Learned estimates of DFT results for materials that may not exist.

Compound & Space group & Case & Theory & Result \\
\hline
face-centered cubic Pd & - & dilute Ta dopant & ML-r2SCAN meta-GGA & heat of solution with respect to the pure elemental solute -2.9 eV \\
IrV3 & Pm-3n, #223 & neutral vanadium vacancy, in the vanadium-rich limit & ML-r2SCAN meta-GGA & defect formation enthalpy ΔHf 3.5 eV \\